Estimates, from a fitted model

Columns: ML-estimated formation enthalpy [eV/atom]; ML-estimated Debye temperature [kelvin]; ML-estimated thermal conductivity κ [W/(m K)]; ML-estimated bulk modulus [GPa]; ML-estimated highest phonon frequency [cm⁻¹]
V2Zn2CO9 | -2.03 397 1.9 69 1414
CdLu | -0.37 210 31 68 116
Nb2Hf | -0.05 185 17 140 218
SnHfSe3 | -1.05 181 1.3 30.7 221
Zn3Er8 | -0.24 197 9 53 147
HoBa2Si4BrO11 | -3.32 409 1.6 83 1075
Y3Na5Cl14 | -2.40 225 1.2 20.0 287
Li3K3P4O13 | -2.64 423 1.7 37.1 1176